formula & symmetry & theory & size of hydrostatic d [pC/N] \\
\hline
beryllium zinc selenide BeZn2Se3 & Cc & ML-r2SCAN+rVV10 and r2SCAN & 0.21 \\
Ni9Fe2Ga2Rb6O23 & P1 & ML-r2SCAN+U and HSE06 & 0.95 \\
I4V2O11 & Cm & ML-DFT-r2SCAN & 29.90 \\
strontium zinc tin selenide SrZnSnSe4 & Ama2 & ML-r2SCAN+rVV10 and r2SCAN & 0.71 \\
copper gallium aluminum oxide Cu4Ga3AlO8 & P1 & ML-DFT-r2SCAN & 3.01 \\
indium aluminum phosphide In7AlP8 & F-43m & ML-r2SCAN+rVV10 and r2SCAN & 0.00 \\
calcium tin hydride CaSn12H12 & P31c & ML-DFT-r2SCAN & 3.10 \\
CdK2GeSeS3 & Cm & ML-DFT-r2SCAN & 1.60 \\